Note: every value here is a machine-learned estimate of the named method's result; none was calculated or measured. Some random noise has been added.

Estimated association energy (energy released on pairing, with all species neutral) for a pair of adjacent defects in Si comprising the Li interstitial and a substitutional C atom (estimated HSE06): 0.5 eV.
If estimated HSE06 is used for the 1NN complex of one N atom in an interstitial position with a single Se atom replacing O in Al2O3 (C2/m) (remark: all defects neutral), the resulting binding energy is about 0.0 eV.
When HfO2(101) (tetragonal zirconia structure) coated with Ta(110), with 4.5 atoms/nm² of C at the boundary (remark: this method failed a lab check: a work of adhesion's change between two substrates) is treated with estimated r2SCAN+rVV10, the relaxed separation work is 1.85 J/m2.
The estimated HSE06 data give the neutral-pair binding energy for Pd on the Ga sublattice and H substituting for As in adjacent positions in the InGaAs2 (P-4m2) lattice as 0.6 eV.
Our estimated HSE06 estimate of the binding energy (cost of moving the two defects far apart, all species neutral) for the V_O defect immediately neighbouring Au on the Ti sublattice in TiO2 (I41/amd) is 4.2 eV.
Based on estimated r2SCAN, the work of adhesion (energy per area to part the interface into relaxed surfaces, leaving the impurity where the energy is lower) for TiAl(101) on anti-CdI2-type Ta2C(01-12) with 0.38 ML of F between them (remark: not checked against measurements) is estimated at 1.4 J/m².
Density functional theory with estimated r2SCAN puts the relaxed separation energy per unit area for the interface between Pb(001) and TaSi2(10-11) (C40 structure) containing Cl impurities at 8.1e14 cm⁻² (remark: not checked against measurements) at 0.14 J/m².
With the estimated HSE06 functional, the binding energy (cost of moving the two defects far apart, all species neutral) for Bi occupying one Al site directly beside substitutional Bi on the Al site in wurtzite AlN works out to 0.4 eV.
The estimated r2SCAN+rVV10 functional places the relaxed interfacial work of separation for an interface holding 12.0 atoms/nm² of S between CuAu(101) and WSi2(101) (molybdenum disilicide structure) (remark: this method has passed no lab check, and failed one on pairs that react) at about 1.2 J/m2.
What does estimated HSE06 give for the binding energy of the first-neighbour pair formed by the Au-on-Zn substitution and the Ti_i defect in wurtzite ZnO (remark: all defects neutral)? about 4.4 eV.
The estimated HSE06 result for the binding energy (cost of moving the two defects far apart, all species neutral) of the Co interstitial in the first coordination shell of Ge at a site normally held by B in bulk hexagonal BN is about 2.1 eV.
Density functional theory with estimated HSE06 puts the defect-pair binding energy for one F atom in an interstitial position immediately neighbouring interstitial S in zinc-blende GaAs (remark: all defects neutral) at 0.9 eV.
